Estimated by a model fitted to DFT

2H-WSe2 (space group P63/mmc), interstitial Be next to interstitial H / ML-estimated hybrid DFT (HSE06) / complex binding energy (Beᵢ⁺² + Hᵢ⁺¹ ⇌ (Beᵢ–Hᵢ)⁺³, positive = bound): -0.77 eV
monoclinic ZrO₂, Al–S defect pair (Al_Zr–S_O) / ML-predicted hybrid DFT (HSE06) / complex binding energy (Al_Zr⁺¹ + S_O⁺⁶ ⇌ (Al_Zr–S_O)⁺⁷, positive = bound): 3.16 eV
wurtzite GaN (space group P63mc), Ba on Ga's site next to Mn on Ga's site / ML-hybrid DFT (HSE06) / complex binding energy (Ba_Ga⁻¹ + Mn_Ga⁻¹ ⇌ (Ba_Ga–Mn_Ga)⁻², positive = bound): -0.33 eV
β-Si₃N₄, Ge–Sn defect pair (Ge_Si–Sn_Si) / estimated hybrid DFT (HSE06) / complex binding energy (Ge_Si⁰ + Sn_Si⁰ ⇌ (Ge_Si–Sn_Si)⁰, positive = bound): -0.09 eV